ML-HSE gives SiNBr (space group P1) an estimated band gap of 5.28 eV.
ML-r²SCAN predicts that Ti–Al–Nb–O glass (17.5 at.% Ti, 9.1 at.% Al, 7.1 at.% Nb and 66.3 at.% O) (remark: a learned potential made the glass) has a static dielectric constant of 21.8.